crystal  symmetry  theory  valence spin splitting coefficient α [eV Å]
YBiSe2S  P3112  ML-r2SCAN+SOC  0.4523